At the ML-HSE06 + SOC level, the interface of InGaP (56.25% In) with AlAs₀.₈₁₂₅P₀.₁₂₅Sb₀.₀₆₂₅ (substrate: In₀.₂₅Ga₀.₇₅As(001)) (remark: this method failed a lab check) shows a valence band lineup (In₀.₅₆₂₅Ga₀.₄₃₇₅P measured from AlAs₀.₈₁₂₅P₀.₁₂₅Sb₀.₀₆₂₅) of -0.01 eV. At the ML-r2SCAN+U+rVV10 and HSE06 level, TiOBr in Pmmn, no. 59 shows an εs of 11.1.